Pmmn CuTe(001) on P2/c GdTaO4(001) by ML-r²SCAN+rVV10 (remark: this method failed a lab check) => work of separation 0.33 J/m²